A fitted model's guesses for real and hypothetical materials

[ML-DFT (r2SCAN)] GeMgP2 (space group Pna21), (120) slab: E_vac − E_VBM = 5.36 eV
[ML-DFT (r2SCAN)] WMo2N3 (space group P-62m), (10-10) surface: specific surface energy = 2.70 J/m²
[ML-DFT (r2SCAN)] crystalline Hf3ZrC4/Al2O3, with 4.5 interfacial O atoms per nm² (remark: a learned potential made the glass): work of separation with slabs frozen at the interface geometry = 2.74 J/m²
[ML-DFT (r2SCAN)] Bi3LiRh (space group Cmcm): formation energy = -0.22 eV/atom
[ML-DFT (r2SCAN)] Y solute in Au at 800 K: ΔG_seg at grain boundaries = -0.39 eV
[ML-r2SCAN+rVV10] rhombohedral Ti2O3(0001) on a cubic MgAg(110) substrate (remark: this method failed a lab check): work of separation W_sep = 1.70 J/m²
[ML-r2SCAN+U] Rb6RaCeNi4Cl18 (space group P212121): conduction-band effective mass = 28 m0
[ML-hybrid DFT (HSE06)] La2MgO6Pd (space group P21/c), (111) slab, from the bulk band edges: E_vac − E_VBM = 6.96 eV
[ML-DFT (r2SCAN)] Sc2Si3Ge (space group P3m1), neutral Sc vacancy, Sc-rich: defect formation enthalpy ΔH_f = 3.46 eV
[ML-DFT (r2SCAN)] MnSi4Ti4Zn (space group P3m1): bulk modulus = 135 GPa
[an ML model of the study of adsorption in HSE06+D4 (starting from r2SCAN's structures)] CoN4NiTi8 (space group Cmcm), (111) slab: H adsorption energy (HSE06+D4) = -1.34 eV
[ML-r2SCAN with HSE06 band edges] InVO4 (space group P2/c), Si on V's site, in the growth that favours it most (remark: further charges may be stable): formation energy for E_F in the middle of the band gap = 1.75 eV